| compound | symmetry | system | method | remark | result |
|---|---|---|---|---|---|
| crystalline PbMgC₂ gate electrode on a-Al₂O₃ | - | - | ML-r²SCAN | a learned potential made the glass | work of separation W_sep without relaxation 1.38 J/m^2 |
| Fm-3m Cu(111) on R-3m Bi2Te2S(0001) | - | - | ML-r2SCAN+rVV10 | this method failed a lab check | work of separation W_sep 0.91 J/m^2 |
| amorphous Ge34Si30Sb5Te20S11 | - | - | ML-r2SCAN+D3 | a learned potential made the glass | predicted band gap excluding tail states 1.23 eV |
| C₈H₁₅N₃O₃S | No. 2 | - | ML-r2SCAN+rVV10 | without LO-TO splitting | top zone-centre optical mode 3310 cm^-1 |
| Mg₃Zn₃₂Cu₄Au₉ | No. 162 | - | ML-r²SCAN | - | modulus of rigidity (G) 31.8 GPa |
| Fm3̄m LaSb(100)/P6₃/mmc K₃P(101̄0) contact | - | - | ML-r2SCAN+rVV10 with HSE06 band edges | this method failed a lab check | Schottky barrier to the conduction band 0.38 eV |
| body-centered tetragonal In | - | dilute Y solute | ML-r²SCAN | - | solution energy relative to the elemental solute -1.50 eV |
| InAlAs (In content 68.75%)/AlGaSb (Al content 50%) heterojunction grown on InP(001) | - | - | ML-HSE06 + SOC | this method failed a lab check | CBO (Al₀.₅Ga₀.₅Sb − In₀.₆₈₇₅Al₀.₃₁₂₅As) 0.65 eV |
| BaSrH₂IBrF₄ | No. 15 | - | ML-r²SCAN | - | formation energy from the elements -2.70 eV/atom |
| GdZr₂In₃Pd₂O₁₄ | No. 148 | - | ML-r2SCAN+U | - | direction-averaged coefficient of linear thermal expansion (CLTE) at 300 K 6.6 ppm/°C |
| Ba₂NdAlO₅ | No. 4 | (010) face | ML-r²SCAN | 4f levels left out | ionization potential (IP) 4.37 eV |
| Ba₂LaCr₂FeO₉ | No. 2 | - | ML-r2SCAN+U | - | effective mass of holes 2.81 mₑ |
| AlGdO₄ | No. 65 | (010) face, from the bulk band edges | ML-r2SCAN+U | - | ionization potential (IP) 6.38 eV |
| Ta2Hg21Cl14O19 | R32 | at 300 K | ML-r2SCAN+U | - | isotopically pure κph 0.54 W m-1 K-1 |
| non-crystalline P₀.₉₃Al₀.₀₇Ox | - | - | ML-r2SCAN+rVV10 | a learned potential made the glass | modulus of elasticity in tension 55 GPa |
| Sr₂CrO₄Cl | No. 57 | - | ML-r2SCAN+U | - | bulk modulus B 65 GPa |